Estimates, from a fitted model

For each compound: ML-estimated highest phonon frequency ω_max [meV]; ML-estimated isotropic shear modulus [GPa]; ML-estimated bulk modulus B [gigapascals]
FeSiAg4Se2O11, 120 23 80
Cu3MgNb2O9, 104 50 110
Ag2MnSiS4, 64.2 17 63
RbNaPdC2, 230 16 35
RbIn(NCs2)4, 56.3 6.7 19
NdScTe3, 26.5 27 51
InSb0.23As0.77, 26.9 27 56
CeAuBi2, 16.1 26 68